Estimated by a model fitted to DFT

ML-r2SCAN gives carbon interstitial migration in ZnTe (zinc telluride) (2- charge state) a migration barrier of 0.85 eV.
ML-estimated HSE06 predicts that a nitrogen–magnesium defect pair (N_O–Mg_Zn) in ZnO (zinc oxide) (remark: shallow levels aren't counted) has a (0/-1) level relative to the valence band maximum of 1.56 eV.
surrogate r2SCAN gives the tin–vacancy pair moving on the nitrogen sublattice in rock salt zirconium nitride (space group Fm-3m) a migration barrier of 4.08 eV.
ML-estimated r2SCAN predicts that the sulfur–vacancy pair moving on the titanium sublattice in rock salt titanium carbide (space group Fm-3m) has a migration barrier of 5.06 eV.
ML-HSE06 predicts that a manganese–fluorine defect pair (Mn_i–F_i) in Si (silicon) (remark: shallow levels aren't counted) has a (+2/+1) level relative to the valence band maximum of 0.09 eV.
surrogate r2SCAN predicts that Ga migration by the vacancy mechanism in GeO2 (space group P3121) (α-quartz, on O's site, paired with a vacancy of O, charge -1) has a migration barrier of 3.25 eV.
ML-r2SCAN gives Si migration by the interstitial mechanism in SnO2 (space group P42/mnm) (rutile, charge +2) a migration barrier of 1.06 eV.
ML-predicted HSE06 gives a lithium–aluminum defect pair (Li_i–Al_Si) in α-quartz silica (space group P3221) a complex binding energy for Al_Si[-1] + Li_i[-1] ⇌ (Al_Si–Li_i)[-2] (positive means attraction) of -0.27 eV.
ML-HSE06 predicts that a hydrogen–beryllium defect pair (H_i–Be_Hf) in tetragonal HfSiO4 (hafnium silicate) (space group I41/amd) has a complex binding energy for EF at midgap (positive means attraction) of 2.12 eV.
ML-predicted HSE06 predicts that a nickel–sulfur defect pair (Ni_i–S_O) in beta-gallium oxide (space group C2/m) (remark: shallow levels aren't counted) has a (+6/+4) level relative to the valence band maximum of 0.64 eV.
surrogate HSE06 gives a zinc–tin defect pair (Zn_Zr–Sn_Si) in zircon (ZrSiO4) a complex binding energy for EF at the VBM (positive means attraction) of 0.52 eV.
ML-predicted HSE06 gives a nickel–tungsten defect pair (Ni_i–W_Zr) in monoclinic zirconia a complex binding energy for neutral defects (positive means attraction) of 0.46 eV.
ML-estimated HSE06 predicts that Ga on C's site next to interstitial N in 4H-SiC (space group P63mc) (remark: shallow levels aren't counted) has a (0/-1) level relative to the valence band maximum of 2.29 eV.
ML-predicted HSE06 gives a silicon–manganese defect pair (Si_N–Mn_Ga) in GaN (gallium nitride) (remark: shallow levels aren't counted) a (+4/+2) level relative to the valence band maximum of 0.37 eV.
ML-HSE06 gives a copper–vacancy defect pair (Cu_i–Vac_Hf) in m-hafnium oxide (remark: shallow levels aren't counted) a (+1/-1) level's depth below the conduction band minimum of 4.27 eV.
surrogate HSE06 predicts that a zirconium–potassium defect pair (Zr_Si–K_Si) in β-silicon nitride has a complex binding energy for K_Si[-3] + Zr_Si[0] ⇌ (K_Si–Zr_Si)[-3] (positive means attraction) of 0.41 eV.